trigonal Cs2Pb2Ti2O7 in P-3m1, (10-12) facet by ML-r²SCAN -> E_surf 0.45 J/m²
monoclinic Ca4Zr3Ag3Ge8O29 in C2, (001) facet by ML-r²SCAN -> E_surf 1.00 J/m²